Learned estimates of DFT results for materials that may not exist (not calculations):

* TaN(100) contact to SnSe2 monolayer: ML-r2SCAN+rVV10 unrelaxed interfacial cleavage energy 3.64 J m⁻²